Machine-learning estimates, not calculations

[ML-r2SCAN+rVV10] Au(001)–ZrO2(100) (polar orthorhombic hafnia structure) interface (remark: this method failed a lab check: a work of adhesion's change between two substrates): work of separation (WoS) = 0.7 J/m^2
[ML-r2SCAN+rVV10] P4/mmm PdHg(110) on Pnma MoGe2(101): work of interfacial separation = 2.31 J/m^2
[ML-r2SCAN+rVV10] TiO2(112) (I4_1/amd) on an orthorhombic Bi2GeO5(100) substrate: work of interfacial separation = 1.34 J/m^2
[ML-r2SCAN+rVV10] I4/mmm TiGa3(101) on Pnma GdScO3(110) (remark: this method failed a lab check: work of separation): work of interfacial separation = 1.45 J/m^2
[ML-r2SCAN+rVV10] tetragonal FePt(001) on a trigonal La2O3(01-11) substrate (remark: this method failed a lab check: work of separation): work of interfacial separation = 1.31 J/m^2
[ML-r2SCAN+rVV10] cubic HfB12(111) on a B2 TiTc(111) substrate: work of interfacial separation = 5.8 J/m^2
[ML-r2SCAN+rVV10] orthorhombic NiSi(111) on a tetragonal CrO2(110) substrate: work of interfacial separation = 2.25 J/m^2
[ML-r2SCAN+rVV10] tetragonal NiSi3P4(100) on an orthorhombic ScAlN2(010) [wurtzite (10-10)] substrate: work of interfacial separation = 1.39 J/m^2
[ML-r2SCAN+rVV10] P6/mmm VB2(10-12) on Fd-3m PrMg2(100): work of interfacial separation = 3.84 J/m^2
[ML-r2SCAN+rVV10] R-3m CaCN2(01-12) on Pmmm KAuO2(011): work of interfacial separation = 0.54 J/m^2
[ML-r2SCAN+rVV10] P63/mcm Zr5Ge3(0001) on P6/mmm AlB2(0001): work of interfacial separation = 3.63 J/m^2
[ML-r2SCAN+rVV10] trigonal Ti2O(10-10) on a chalcopyrite MgGeP2(001) substrate (remark: this method failed a lab check: work of separation): work of interfacial separation = 3.41 J/m^2
[ML-r2SCAN+rVV10] antiperovskite Ti3AlN(110) on a trigonal Zr5Te6(10-11) substrate: work of interfacial separation = 2.31 J/m^2
[ML-r2SCAN+rVV10] Fm-3m YB12(110) on P63/mmc Ti3AlC2(0001): work of interfacial separation = 5.35 J/m^2
[ML-r2SCAN+rVV10] orthorhombic IrSi(011) on a trigonal Nd2O2S(0001) substrate (remark: this method failed a lab check: work of separation): work of interfacial separation = 1.56 J/m^2
[ML-r2SCAN+rVV10] Na(110)–ThO2(110) (fluorite type) interface (remark: this method failed a lab check: a work of adhesion's change between two substrates): work of separation (WoS) = 0.53 J/m^2
[ML-r2SCAN+rVV10] β-W(110) on a rhombohedral TlErS2(0001) substrate (remark: this method failed a lab check: work of separation): work of interfacial separation = 1.58 J/m^2
[ML-r2SCAN+rVV10] Ruddlesden-Popper Ca3Ti2O7(100) on a tetragonal Cu2ZnGeS4(001) substrate: work of interfacial separation = 0.95 J/m^2
[ML-r2SCAN+rVV10] Mo(110)–ZnAl2O4(001) (spinel type) interface (remark: this method failed a lab check: a work of adhesion's change between two substrates): work of separation (WoS) = 1.72 J/m^2
[ML-r2SCAN+rVV10] tetragonal K2PdCl4(201) on a cubic YN(100) substrate: work of interfacial separation = 0.54 J/m^2
[ML-r2SCAN+rVV10] cubic CaS(100) on an orthorhombic PbZrO3(001) substrate: work of interfacial separation = 1.65 J/m^2
[ML-r2SCAN+rVV10] P6/mmm CoSn(20-21) on P63/mmc Ti2AlC(0001): work of interfacial separation = 3.94 J/m^2
[ML-r2SCAN+rVV10] hexagonal YB2(10-11) on a monoclinic AlNbO4(001) substrate (remark: this method failed a lab check: work of separation): work of interfacial separation = 1.2 J/m^2
[ML-r2SCAN+rVV10] stannite Ag2ZnSnS4(110) on a hexagonal ZnS(10-10) [4H polytype] substrate: work of interfacial separation = 0.62 J/m^2